Machine-learning estimates, not calculations

surrogate r2SCAN+rVV10 gives Ta(110) on Sc2Si2O7(110) (thortveitite structure) (remark: this method failed a lab check: a work of adhesion's change between two substrates) an interfacial work of separation of 1.58 J m-2.

surrogate r2SCAN+rVV10 gives the rhombohedral Ti₅Al₂C₃(0001)/α-Pt₂Si(112) interface an interfacial work of separation of 4.49 J m-2.